ML estimates.

* La₆PrP₂Pd₃ (space group C2/m, monoclinic): ML-r²SCAN+rVV10 lateral contraction ratio ν 0.34
* Bi2YAg3Ir2Pt (space group Amm2): ML-r²SCAN lateral contraction ratio ν 0.37